A fitted model's guesses for real and hypothetical materials (not simulated directly):

With ML-r2SCAN with HSE06 band edges, we obtain for GaN(10-10) covered by ZrZn (remark: this method failed a lab check) an n-SBH of 0.70 eV.
With ML-r2SCAN with HSE06 band edges, we obtain for ZnO(000-1) covered by Zr (remark: this method failed a lab check) an n-SBH of -0.12 eV.
Calculations on TiRu on AlSb(001) with ML-r2SCAN with HSE06 band edges (remark: this method failed a lab check) yield an n-SBH of 1.07 eV.
Calculations on ZnTe(110) covered by Mo8P5 with ML-r2SCAN with HSE06 band edges (remark: this method failed a lab check) yield an n-SBH of 1.18 eV.
With ML-r2SCAN with HSE06 band edges, we obtain for AlGaAs2(001) covered by Sc5Sn3 (remark: this method failed a lab check) an n-SBH of 0.64 eV.
Calculations on Mo2B on In2AsP(110) with ML-r2SCAN with HSE06 band edges (remark: this method failed a lab check) yield an n-SBH of -0.14 eV.
Calculations on ZnO(10-10) covered by Ti2AlN with ML-r2SCAN with HSE06 band edges (remark: this method failed a lab check) yield an n-SBH of -0.28 eV.
With ML-r2SCAN with HSE06 band edges, we obtain for Yb3Si5 on H-terminated diamond(001) (remark: this method failed a lab check) an n-SBH of 3.94 eV.
Calculations on diamond(111) covered by Fe3Si with ML-r2SCAN with HSE06 band edges (remark: this method failed a lab check) yield an n-SBH of 4.22 eV.
Calculations on InGaAs2(110) covered by Cr3Ga with ML-r2SCAN with HSE06 band edges (remark: this method failed a lab check) yield an n-SBH of -0.15 eV.
With ML-r2SCAN with HSE06 band edges, we obtain for c-BN(001) covered by V2H (remark: this method failed a lab check) an n-SBH of 3.00 eV.
Calculations on α-Ga2O3(0001) covered by Ni3Ge with ML-r2SCAN with HSE06 band edges (remark: this method failed a lab check) yield an n-SBH of 1.23 eV.